The following values are all machine-learning estimates of the named functional's results, rather than calculations or measurements. Some random noise has been added.

System: the nearest-neighbour pair of the H-on-Ge substitution and an extra vanadium atom between lattice sites in SiGe; functional: ML-predicted HSE06; binding energy (energy released when two neutral defects form a neutral pair): 2.7 eV.
In the ML-predicted r2SCAN description of the Au_i defect at the Si(111) face beneath a layer of Hf3Si2 (U3Si2 type) (remark: an idealized interface), the interfacial segregation energy is -2.7 eV.
Evaluating the relaxed separation energy per unit area for an overlayer of Ni(001) on LiTaO3(11-20) (lithium niobate structure) with 3/4 ML of F at the buried interface (remark: this method failed a lab check: a work of adhesion's change between two substrates) with ML-predicted r2SCAN+rVV10 gives 1.03 J/m².
Evaluating the binding energy (cost of moving the two defects far apart, all species neutral) for Zn substituting for Be with Ru at an interstitial site as its nearest neighbour in BeO (P63mc) with ML-predicted HSE06 gives 0.8 eV.
According to ML-predicted HSE06, the incremental interstitial binding energy for the complex formed when Co at an interstitial site joins the N3V cluster in Ge (Fd-3m) (remark: all defects neutral) equals about 1.6 eV.
The ML-predicted HSE06 functional places the pair binding energy (energy of the isolated neutral defects minus that of the neutral pair) for a complex of the Cl_i defect and the H-on-As substitution at nearest-neighbour separation in zinc-blende BAs at 5.4 eV.
With ML-predicted r2SCAN, the relaxed work of separation (impurity left on the energetically preferred surface) for Na(110)/polar orthorhombic hafnia-type ZrO2(210) with H at a coverage of 1.11 ML between film and substrate (remark: not checked against measurements) is about 1.39 J/m2.
For a system consisting of an interstitial H atom at the interface of Hf5Ge3 on Si(001) (remark: an idealized interface), the ML-predicted r2SCAN bulk-to-interface segregation energy is -1.19 eV.
Within the ML-predicted HSE06 approximation, the pair binding energy for a pair of adjacent defects in Si (Fd-3m) comprising B on the Si sublattice and a substitutional Al atom (remark: all defects neutral) takes the value 0.0 eV.
If you need the relaxed film-substrate work of separation for the Ir(001)/Ta3N5(011) (pseudobrookite structure) junction incorporating 10.7 P atoms per square nanometre (remark: this method failed its lab check), ML-predicted r2SCAN+rVV10 gives 1.0 J/m².
In the ML-predicted r2SCAN description of TaPd3 on Ge(001) with a single Ga atom replacing Ge at the interface (remark: an idealized interface), the segregation energy is -0.5 eV.
System: the Cu(111)/Ti-ended Ti5Si3(10-11) (Mn5Si3 structure) interface with 8.2 atoms/nm² of F (remark: not checked against measurements); functional: ML-predicted r2SCAN; work of separation (relaxed, with the impurity staying on whichever surface gives the lower energy): about 0.8 J/m².
Turning to the SZn2V cluster in germanium (remark: all defects neutral), the ML-predicted HSE06 total vacancy-dopant binding energy amounts to 4.0 eV.
Note on the Ti3Ga/Si(111) interface with a single Al atom replacing Si (remark: an idealized interface): dopant segregation energy (best interface site relative to the semiconductor interior, negative if the interface is preferred) with ML-predicted r2SCAN is -1.3 eV.
ML-predicted HSE06 puts the binding energy (separated minus paired, all defects neutral) for the first-neighbour pair formed by an adsorbed Ru atom and a single Nb atom replacing W in monolayer WS2 at 1.9 eV.
Note that the ML-predicted HSE06 defect-pair binding energy for a pair of adjacent defects in fluorite CeO2 comprising the Na_i defect and an interstitial Na atom (remark: all defects neutral) is 1.1 eV.
